Estimates for ideal, clean interfaces

Na(111) (Im-3m)/Sr<sub>3</sub>SnO(100) (Pm-3m) | ML-estimated r2SCAN+rVV10 | work of separation (WoS) 0.79 J m⁻²
YH<sub>2</sub>(110) (Fm-3m)/K<sub>2</sub>SnCl<sub>6</sub>(110) (Fm-3m) | ML-estimated r2SCAN+rVV10 (remark: this method failed a lab check: work of separation) | work of separation (WoS) 1.6 J m⁻²
Pnma Mg2SiO4(100) on C2/c SrGa4O7(100) | ML-estimated r2SCAN+rVV10 | work of separation (WoS) 1.84 J m⁻²
V<sub>3</sub>B<sub>2</sub>(100) (P4/mbm)/TbZn(110) (Pm-3m) | ML-estimated r2SCAN+rVV10 | work of separation (WoS) 3.52 J m⁻²
KTaO<sub>3</sub>(100) (Pm-3m)/CaO(100) (Fm-3m) | ML-estimated r2SCAN+rVV10 | work of separation (WoS) 0.37 J m⁻²
NdPt<sub>2</sub>(110) (Fd-3m)/ZnS(110) (F-43m) | ML-estimated r2SCAN+rVV10 (remark: this method failed a lab check: work of separation) | work of separation (WoS) 1.58 J m⁻²
RhSi(110) (P2<sub>1</sub>3)/Ti(10-10) (P6<sub>3</sub>/mmc) | ML-estimated r2SCAN+rVV10 | work of separation (WoS) 4.3 J m⁻²
AgBr(110) (Fm-3m)/PdSe<sub>2</sub>(001) (Pbca) | ML-estimated r2SCAN+rVV10 | work of separation (WoS) 0.55 J m⁻²
W<sub>2</sub>C(010) (Pbcn)/Cu<sub>2</sub>ZnGeSe<sub>4</sub>(101) (I-42m) | ML-estimated r2SCAN+rVV10 (remark: this method failed a lab check: work of separation) | work of separation (WoS) 2.71 J m⁻²
InPO<sub>4</sub>(011) (Cmcm)/SrO(100) (Fm-3m) | ML-estimated r2SCAN+rVV10 | work of separation (WoS) 0.66 J m⁻²
NiSb<sub>2</sub>(101) (Pnnm)/AlSb(110) (F-43m) | ML-estimated r2SCAN+rVV10 (remark: this method failed a lab check: work of separation) | work of separation (WoS) 1.07 J m⁻²
Mo<sub>2</sub>N(001) (I4<sub>1</sub>/amd)/ThSe(100) (Fm-3m) | ML-estimated r2SCAN+rVV10 | work of separation (WoS) 2.14 J m⁻²